# Properties predicted by machine learning for possibly hypothetical materials

Calculations on Ni in Ta at 750 K with ML-r²SCAN yield a grain boundary segregation free energy of -1.3 eV.
With ML-r²SCAN, we obtain for strontium in nickel at 450 K a grain boundary segregation free energy of -2.2 eV.
With ML-r²SCAN, we obtain for lithium in tungsten at 550 K a grain boundary segregation free energy of -0.8 eV.
Calculations on nickel in titanium at 800 K with ML-r²SCAN yield a grain boundary segregation free energy of -0.6 eV.
Calculations on Mn in Ag at 400 K with ML-r²SCAN yield a grain boundary segregation free energy of 0.0 eV.
With ML-r²SCAN, we obtain for palladium in tantalum at 500 K a grain boundary segregation free energy of -0.6 eV.
Calculations on iridium in nickel at 450 K with ML-r²SCAN yield a grain boundary segregation free energy of -0.2 eV.
With ML-r²SCAN, we obtain for Hg in Al at 900 K a grain boundary segregation free energy of -0.4 eV.
With ML-r²SCAN, we obtain for antimony in silver at 500 K a grain boundary segregation free energy of -0.2 eV.
With ML-r²SCAN, we obtain for carbon in ruthenium at 500 K a grain boundary segregation free energy of -1.1 eV.
With ML-r²SCAN, we obtain for nitrogen in cobalt at 600 K a grain boundary segregation free energy of -0.6 eV.
With ML-r²SCAN, we obtain for gallium in silver at 600 K a grain boundary segregation free energy of -0.2 eV.
Calculations on hydrogen in palladium at 450 K with ML-r²SCAN yield a grain boundary segregation free energy of -0.1 eV.
Calculations on sodium in palladium at 900 K with ML-r²SCAN yield a grain boundary segregation free energy of -0.2 eV.
With ML-r²SCAN, we obtain for fluorine in aluminum at 900 K a grain boundary segregation free energy of -0.7 eV.
With ML-r²SCAN, we obtain for lanthanum in tungsten at 900 K a grain boundary segregation free energy of -2.7 eV.